Estimates from a network trained on simulations for materials that may not exist (not calculations).

ML-r2SCAN meta-GGA gives the Cu$_2$AsF (10-1) surface (P2$_1$) a work function Φ of 5.15 eV.

ML-r²SCAN+rVV10 gives non-crystalline Al$_2$O$_3$–HfO$_2$–SiO$_2$–La$_2$O$_3$ (37.9 mol% Al$_2$O$_3$, 44.3 mol% HfO$_2$, 12.9 mol% SiO$_2$, 5 mol% La$_2$O$_3$) (remark: a learned potential made the glass) a Young's modulus of 133 GPa.

ML-HSE06, on the structure from r²SCAN+U predicts that Ba$_2$NiP$_2$O$_8$ (P2$_1$/c) has a high-frequency relative permittivity of 2.80.

ML-r²SCAN+rVV10 with HSE06 band edges predicts that monolayer PtSe2 on Ag(110) (remark: this method failed a lab check) has an n-type Schottky barrier height of 0.70 eV.

ML-r2SCAN meta-GGA predicts that TiGeRuO$_6$ (Cmm2) has an E$_f$ of -2.09 eV atom⁻¹.

ML-r²SCAN+rVV10 gives a (10-1)-oriented surface of Pr$_2$GaN$_3$ (praseodymium gallium nitride) (C2/c) a specific surface energy of 1.40 J/m².

an ML model of a learned potential gives non-crystalline Ti$_{0.56}$Si$_{0.44}$O$_{1.53}$N$_{0.31}$ a mass density of 3.35 g/cm3.

ML-DD-r²SCANH with spin-orbit coupling gives Fe$_2$Ir$_3$Rh$_3$O$_{12}$ (iron iridium rhodium oxide) (Ia-3) an estimated electronic band gap of 1.39 eV.

ML-r2SCAN meta-GGA predicts that CaIn3F6 (I4/m) has an estimated electronic band gap of 0.09 eV.

ML-r2SCAN meta-GGA predicts that the interchange of one Ba atom and one Ca atom in Ca$_2$Ba$_3$Ge$_2$N$_6$ (P3$_1$21) (charge: 0) has a formation energy of a pair of neighbouring anti-site defects of 0.93 eV.

ML-r2SCAN meta-GGA gives non-crystalline Si$_{0.87}$Y$_{0.13}$O$_{1.27}$N$_{0.45}$ (remark: a learned potential made the glass) a formation energy per atom (ΔE$_f$) of -2.45 eV atom⁻¹.

ML-HSE06 hybrid DFT predicts that AgCrTiS4 (Ima2) has an estimated electronic band gap of 0.90 eV.

ML-r²SCAN+rVV10 with HSE06 band edges gives MgPSe$_3$(0001)/tetragonal BaTiO$_3$(100) a valence band offset (MgPSe$_3$ relative to BaTiO$_3$) of 0.21 eV.

ML-r2SCAN meta-GGA gives ZnNd$_4$S$_9$ (zinc neodymium sulfide) (P2/c) a high-frequency dielectric constant ε$_∞$ (r2SCAN) of 7.41.

ML-r2SCAN meta-GGA gives Tl$_2$Ti$_3$KNO$_8$ (Pbcm) a static dielectric constant ε$_0$ of 40.9.

ML-r²SCAN and HSE06 predicts that Nb$_3$Gd$_{12}$AsO$_{28}$ (C2/m) has a static dielectric constant ε$_0$ of 23.9.

ML-r2SCAN meta-GGA gives a (211)-oriented surface of KBa$_2$VO$_5$ (potassium barium vanadium oxide) (I4/mcm) a specific surface energy of 0.58 J/m².

ML-r2SCAN meta-GGA predicts that the (112) surface of Ba3ZnAl4 (Pmmn) has a work function Φ of 2.58 eV.

ML-r2SCAN meta-GGA gives the Co$_4$Au$_2$SbAs (001) surface (P4/mmm) a specific surface energy of 0.78 J/m².

ML-r2SCAN meta-GGA gives amorphous SiO$_2$/HfO$_2$ with a dipole layer of Pa oxide (3.6×10¹⁴ cations/cm²) (remark: a learned potential made the glass; this method failed a lab check; the HfO2 is largely crystalline) a shift in threshold voltage of -0.213 V.

ML-r2SCAN meta-GGA gives Na2LiGa3F12 (R-3m) an estimated electronic band gap of 6.45 eV.

ML-r2SCAN meta-GGA predicts that a (130)-oriented surface of K$_2$Pd$_3$P$_2$ (potassium palladium phosphide) (Cmcm) has a work function Φ of 3.13 eV.

ML-r²SCAN+rVV10 with HSE06 band edges predicts that monolayer GeSe on TiTe2 (remark: this method failed a lab check) has an n-type Schottky barrier height of 1.62 eV.

ML-HSE06 hybrid DFT predicts that Cu$_3$HfTe$_4$ (copper hafnium telluride) (P2$_1$/m) has an estimated electronic band gap of 0.00 eV.

ML-r²SCAN with HSE06's shift predicts that non-crystalline In$_{15}$Sb$_{24}$Se$_{61}$ (at.%) (remark: a learned potential made the glass; this method failed a lab check) has an estimated Tauc bandgap E$_g$ of 1.40 eV.

ML-r²SCAN with HSE06 band edges predicts that TiPt$_3$/Si(111), with segregated Pd (remark: this method failed a lab check) has an n-type Schottky barrier height of 0.71 eV.

ML-r2SCAN meta-GGA predicts that PaScBiCsTe$_2$ (P4mm) has a bulk modulus K of 30.8 GPa.

ML-r²SCAN+rVV10 gives a (111)-oriented surface of BaGa$_3$Se$_5$ (barium gallium selenide) (Cc) a VBM depth below vacuum of 5.28 eV.

ML-r²SCAN+rVV10 predicts that Cu$_3$Au(111)/HfN(001) (remark: this method failed a lab check) has a work of separation W$_{sep}$ of 2.72 J/m².

ML-HSE06 hybrid DFT predicts that the GaAlCu$_3$BaO$_7$ (11-20) surface (P6$_3$mc) (from the bulk band edges) has a VBM depth below vacuum of 6.71 eV.

ML-r²SCAN+rVV10 with HSE06 band edges predicts that Bi$_2$SiO$_5$(100)/Cu$_2$ZnSnS$_4$(001), lattice match 3 has a valence band offset (Bi$_2$SiO$_5$ relative to Cu$_2$ZnSnS$_4$) of -2.36 eV.

ML-r2SCAN meta-GGA gives intermetallic PdCu$_4$Au (P2$_1$/m) an estimated electronic band gap of 0.00 eV.